Rough figures, taken from calculations and perturbed at random

Calculations on Mg on Zr's site next to Nb on Zr's site in monoclinic ZrO2 [P21/c] with approximate hybrid DFT (HSE06) yield a pairing energy (Mg_Zr′′ + Nb_Zr′ → (Mg_Zr-Nb_Zr)′′′, > 0 is attractive) of -0.37 eV. With approximate hybrid DFT (HSE06), we obtain for a nearest-neighbor S_O–Ca_Hf pair in monoclinic hafnium(IV) oxide [P2₁/c, #14] a pairing energy (Ca_Hf′′ + S_O•••• → (Ca_Hf-S_O)••, > 0 is attractive) of 2.85 eV. Calculations on Ti on Ga's site next to interstitial H in β-Ga2O3 [C2/m] with approximate hybrid DFT (HSE06) yield a pairing energy (Ti_Ga• + Hᵢ• → (Ti_Ga-Hᵢ)••, > 0 is attractive) of -0.16 eV. Calculations on a nearest-neighbor Cᵢ–B_Si pair in 4H-carborundum [P6₃mc, #186] with approximate hybrid DFT (HSE06) yield a pairing energy (Fermi level at the valence band maximum, > 0 is attractive) of 3.53 eV. Calculations on a nearest-neighbor Liᵢ–Sn_Ge pair in diamond-cubic germanium with approximate hybrid DFT (HSE06) yield a pairing energy (Sn_Ge× + Liᵢ• → (Sn_Ge-Liᵢ)•, > 0 is attractive) of -0.15 eV. With approximate hybrid DFT (HSE06), we obtain for P on Si's site next to a vacancy of Si in diamond cubic Si [Fd-3m] a pairing energy (Fermi level at the valence band maximum, > 0 is attractive) of 0.63 eV. With approximate hybrid DFT (HSE06), we obtain for a nearest-neighbor O_P–Cd_In pair in zinc-blende indium monophosphide a pairing energy (Fermi level in the middle of the gap, > 0 is attractive) of 0.64 eV. Calculations on Ca on Ga's site next to P on N's site in wurtzite GaN [P63mc] with approximate hybrid DFT (HSE06) (remark: Ca_Ga–P_N can rearrange into a lower defect) yield a pairing energy (Ca_Ga′ + P_N× → (Ca_Ga-P_N)′, > 0 is attractive) of -0.2 eV. Calculations on Sn on In's site next to a vacancy of O in bixbyite In2O3 [Ia-3] with approximate hybrid DFT (HSE06) yield a pairing energy (Fermi level at the host's own trapped hole's level, > 0 is attractive) of -1.06 eV. Calculations on a nearest-neighbor Hᵢ–Va_O pair in B4 zinc monoxide with approximate hybrid DFT (HSE06) (remark: the atom fills the vacancy) yield a pairing energy (Va_O× + Hᵢ• → (Va_O-Hᵢ)•, > 0 is attractive) of 0.79 eV. With approximate hybrid DFT (HSE06), we obtain for a nearest-neighbor Zn_Al–Ti_Al pair in α-aluminum(III) oxide [R3̄c, #167] a pairing energy (Ti_Al• + Zn_Al′ → (Ti_Al-Zn_Al)×, > 0 is attractive) of 0.75 eV. Calculations on a nearest-neighbor Hᵢ–Va_C pair in carbon [Fd3̄m, #227] with approximate hybrid DFT (HSE06) yield a pairing energy (Va_C× + Hᵢ• → (Va_C-Hᵢ)•, > 0 is attractive) of 5.36 eV. With approximate hybrid DFT (HSE06), we obtain for a nearest-neighbor P_Si–B_Si pair in beta-trisilicon tetranitride (remark: some electrons of B_Si–P_Si(-4) may be the host's own; B_Si–P_Si(-4) may not be converged; some electrons of P_Si(-3) may be the host's own) a pairing energy (B_Si′ + P_Si′′′ → (B_Si-P_Si)′′′′, > 0 is attractive) of -1.08 eV.